Machine-learning estimates, not calculations

| compound | theory | work of separation W_sep [J/m2] |
|---|---|---|
| TaIr3 (100) [Pm-3m]/NbAs2 (10-1) [C2/m] interface | ML-r2SCAN+rVV10 | 3.2 |
| Ni (111) [Fm-3m]/HoTl (111) [Pm-3m] interface | ML-r2SCAN+rVV10 | 2.9 |